These calculated values have been blurred a little, so none is exact.

Approximate r²SCAN (Ansatz, on a learned potential's structure, grain ang: 15, mesh ang: 32, relaxed ang: 10) | the Rh Σ19(331) GB with interstitial N at site 1 | segregation energy per defect | -0.94 eV
The approximate HSE06+SOC result for the electron barrier from the first layer into the second of an InAs$_{1-x}$P$_x$ (x = 0.625)/In$_x$Al$_{1-x}$P (x = 0.8125) heterostructure on a (001) InP substrate is about 0.64 eV.
We consider interfacial Ga occupying Al or In lattice sites in the In$_{0.5}$Al$_{0.5}$As/InP(001) heterostructure (0.72×10¹⁴ per cm²), for which the approximate r²SCAN segregation energy (from the interior of In0.5Al0.5As) is -0.1 eV.
Based on approximate HSE, the transition level below conduction band (0/-1) for Mg at the B position neighboring a B-on-N antisite defect in h-boron nitride is estimated at about 1.85 eV.
Evaluating the binding energy (positive if they attract) (between neutral defects) for Y on La's site next to Zr on La's site in hexagonal La2O3 (P-3m1) (remark: a level of Zr_La(0) may be missing) with approximate HSE gives about 0.14 eV.
Based on approximate r²SCAN+rVV10, the unrelaxed work of separation for a TaC (100) contact to 1L BiOI is estimated at 0.39 J/m².
For the TiNBr/GaTe vdW heterojunction (remark: unreliable, as it has next to no gap), the approximate r²SCAN+rVV10 with HSE06 band edges electron barrier from the lower sheet into the upper is about -1.9 eV.
If you need the hole barrier for the amorphous B$_{0.8}$Ti$_{0.2}$O$_{1.6}$/GaN heterojunction (remark: a learned potential made the glass), approximate r²SCAN with hybrid band edges gives about 1.8 eV.
The value we adopt for the approximate HSE segregation energy (from the interior of Si0.75Ge0.25) of Sb incorporated on Ge or Si sites at the boundary between the Si$_{0.75}$Ge$_{0.25}$ layer and the underlying Si(110) (1.19×10¹⁴ per cm²) (remark: the alloy is an ordered stand-in) is 0.06 eV.
Modelling C on N's site next to a vacancy of N in BN (F-43m) (remark: C_N–v_N can rearrange into a lower defect) with approximate HSE, one finds that the transition level above valence band (+1/0) is 0.97 eV.
In approximate HSE06+SOC, the hole barrier from the first layer into the second associated with In0.75Al0.25As0.875Sb0.125/Al0.125Ga0.875Sb on GaSb(001) is about -0.6 eV.
Modelling P substituting for Sb at the InAs/GaSb(001) heterointerface (1.33×10¹⁴ per cm²) with approximate r²SCAN, one finds that the shift of the band offsets (InAs less GaSb) is 0.0 eV.
Using approximate r²SCAN+rVV10, we find that the work of separation for a Ti (0001) coating on TiB (101) is 5.0 J/m².
Applied to CsCl-type YbIn (111) covered by cubic SrPd$_2$ (111), approximate r²SCAN+rVV10 gives the work of separation as about 2.6 J/m².
The conduction offset (film less substrate) that approximate r²SCAN+rVV10 with HSE06 band edges assigns to Pa-3 ZnSe2(100) on P4/nmm LaOF(001) is -2.0 eV.
